Machine-learning estimates, not calculations

crystal & method & remark & result \\
\hline
Pnma Pd3B(001) on P42/mnm TaO2(100) & ML-r²SCAN+rVV10 & - & work per unit area to separate the interface into two free surfaces 1.11 J m⁻² \\
orthorhombic YSi(111)/cubic Li$_{2}$S(110) & ML-r²SCAN+rVV10 & this method failed a lab check: work of separation & work per unit area to separate the interface into two free surfaces 0.66 J m⁻² \\
Pm-3m Ti3AlC(111) on Pm-3m PrB6(111) & ML-r²SCAN+rVV10 & - & work per unit area to separate the interface into two free surfaces 3.92 J m⁻² \\
cubic VH$_{2}$(110)/hexagonal BeO(11-20) & ML-r²SCAN+rVV10 & this method failed a lab check: work of separation & work per unit area to separate the interface into two free surfaces 0.6 J m⁻² \\
cubic BaMoO$_{3}$(100)/hexagonal V$_{2}$AlC(0001) & ML-r²SCAN+rVV10 & - & work per unit area to separate the interface into two free surfaces 3.87 J m⁻² \\
Y-ended YB$_{2}$(0001)/CuPd(110) interface & ML-r²SCAN+rVV10 & this method has passed no lab check, and failed one on pairs that react & reversible work per unit area to separate the interface into two free surfaces 3.64 J m⁻² \\
P6/mmm AlB2(10-12) on Fm-3m LiBr(100) & ML-r²SCAN+rVV10 & this method failed a lab check: work of separation & work per unit area to separate the interface into two free surfaces 0.35 J m⁻² \\
α-MoGe$_{2}$(001)/tetragonal MgF$_{2}$(100) & ML-r²SCAN+rVV10 & this method failed a lab check: work of separation & work per unit area to separate the interface into two free surfaces 0.43 J m⁻² \\
Sc(0001) on In2O3(01−12) (corundum structure) & ML-r²SCAN+rVV10 & this method failed a lab check: a work of adhesion's change between two substrates & reversible work per unit area to separate the interface into two free surfaces 5.57 J m⁻² \\
tetragonal TaMoN(001)/B2 YAg(111) & ML-r²SCAN+rVV10 & - & work per unit area to separate the interface into two free surfaces 1.73 J m⁻² \\
tetragonal KAlF$_{4}$(001)/trigonal MgI$_{2}$(0001) & ML-r²SCAN+rVV10 & - & work per unit area to separate the interface into two free surfaces 0.1 J m⁻² \\
orthorhombic Pt$_{3}$Ge$_{2}$(100)/rhombohedral SrCN$_{2}$(11-20) & ML-r²SCAN+rVV10 & this method failed a lab check: work of separation & work per unit area to separate the interface into two free surfaces 1.08 J m⁻² \\
tetragonal NbP(103)/chalcopyrite MgGeP$_{2}$(110) & ML-r²SCAN+rVV10 & this method failed a lab check: work of separation & work per unit area to separate the interface into two free surfaces 1.25 J m⁻² \\
bcc Cr(100)/C15 YPt$_{2}$(110) & ML-r²SCAN+rVV10 & - & work per unit area to separate the interface into two free surfaces 3.47 J m⁻² \\
Pmmn Cu3Al(100) on R-3m PtCoO2(0001) & ML-r²SCAN+rVV10 & - & work per unit area to separate the interface into two free surfaces 5.35 J m⁻² \\
cubic Cu$_{3}$TaSe$_{4}$(110)/rhombohedral BiFeO$_{3}$(11-20) & ML-r²SCAN+rVV10 & - & work per unit area to separate the interface into two free surfaces 0.94 J m⁻² \\
tetragonal Zr$_{2}$Ni(211)/rhombohedral Ni$_{3}$S$_{2}$(10-11) & ML-r²SCAN+rVV10 & - & work per unit area to separate the interface into two free surfaces 3.62 J m⁻² \\
orthorhombic BaPd(010)/β-Mo$_{2}$N(001) & ML-r²SCAN+rVV10 & - & work per unit area to separate the interface into two free surfaces 1.23 J m⁻² \\
orthorhombic ZrGe$_{2}$(010)/rhombohedral KYS$_{2}$(10-11) & ML-r²SCAN+rVV10 & this method failed a lab check: work of separation & work per unit area to separate the interface into two free surfaces 0.8 J m⁻² \\
tetragonal Hf$_{2}$Si(101)/orthorhombic Ti$_{3}$B$_{4}$(001) & ML-r²SCAN+rVV10 & - & work per unit area to separate the interface into two free surfaces 3.37 J m⁻² \\
C15 YNi$_{2}$(111)/cubic LuMg(111) & ML-r²SCAN+rVV10 & - & work per unit area to separate the interface into two free surfaces 3.53 J m⁻² \\
hexagonal FeSn(0001)/rutile RuO$_{2}$(101) & ML-r²SCAN+rVV10 & - & work per unit area to separate the interface into two free surfaces 3.35 J m⁻² \\
cubic ZrO$_{2}$(110)/tetragonal LaCuOSe(102) & ML-r²SCAN+rVV10 & - & work per unit area to separate the interface into two free surfaces 1.22 J m⁻² \\
MgWO$_{4}$(−111)/Al(111) interface & ML-r²SCAN+rVV10 & this method failed a lab check: a work of adhesion's change between two substrates & reversible work per unit area to separate the interface into two free surfaces 0.9 J m⁻² \\
Y(0001) on N-ended Ta2N(0001) (ε-Fe2N structure) & ML-r²SCAN+rVV10 & this method has passed no lab check, and failed one on pairs that react & reversible work per unit area to separate the interface into two free surfaces 3.88 J m⁻² \\
tetragonal LaCuOS(001)/orthorhombic SiS$_{2}$(110) & ML-r²SCAN+rVV10 & - & work per unit area to separate the interface into two free surfaces 0.51 J m⁻² \\
trigonal Ti$_{3}$O(10-11)/D0a TaNi$_{3}$(001) & ML-r²SCAN+rVV10 & - & work per unit area to separate the interface into two free surfaces 4.23 J m⁻² \\
P63/mmc PtSb(10-10) on Fddd TiSi2(001) & ML-r²SCAN+rVV10 & - & work per unit area to separate the interface into two free surfaces 1.56 J m⁻² \\
tetragonal Nb$_{4}$O$_{5}$(201)/tetragonal Bi$_{2}$O$_{2}$Te(112) & ML-r²SCAN+rVV10 & this method failed a lab check: work of separation & work per unit area to separate the interface into two free surfaces 1.08 J m⁻² \\
Ta-ended tungsten carbide-structured TaN(10−12)/Al(111) interface & ML-r²SCAN+rVV10 & this method has passed no lab check, and failed one on pairs that react & reversible work per unit area to separate the interface into two free surfaces 3.34 J m⁻² \\
monoclinic CoGe(100)/cubic CoSi(110) & ML-r²SCAN+rVV10 & - & work per unit area to separate the interface into two free surfaces 3.25 J m⁻² \\
orthorhombic BaPd(111)/tetragonal YB$_{4}$(110) & ML-r²SCAN+rVV10 & - & work per unit area to separate the interface into two free surfaces 2.94 J m⁻² \\